Surrogate-model predictions

[ML-r2SCAN+rVV10] I4/mcm Hf2Ge(101) on R-3m NaTlO2(10-14) (remark: this method failed a lab check: work of separation): work of separation = 3.62 J/m²
[ML-r2SCAN+rVV10] P-3m1 TiSe2(0001) on Fm-3m Ca(100): work of separation = 1.99 J/m²
[ML-r2SCAN+rVV10] cubic Li2Se (111) with a cubic YbHg (110) overlayer (remark: this method failed a lab check: work of separation): work of separation = 0.82 J/m²
[ML-r2SCAN+rVV10] cubic YIr2 (110) with a cubic TmAu (110) overlayer: work of separation = 3.41 J/m²
[ML-r2SCAN+rVV10] rhombohedral RbHoO2 (0001) with a hexagonal MgB2 (10-11) overlayer (remark: this method failed a lab check: work of separation): work of separation = 0.35 J/m²
[ML-r2SCAN+rVV10] orthorhombic Fe3Al2Si4 (010) with a WC-type ZrTe (10-11) overlayer: work of separation = 3.02 J/m²
[ML-r2SCAN+rVV10] V2C (111) (ζ-Fe2N structure)/V (110) interface (remark: this method has passed no lab check, and failed one on pairs that react): work of separation = 4.82 J/m²
[ML-r2SCAN+rVV10] hexagonal Na3As (10-10) with a hexagonal Hf2S (0001) overlayer (remark: this method failed a lab check: work of separation): work of separation = 1.27 J/m²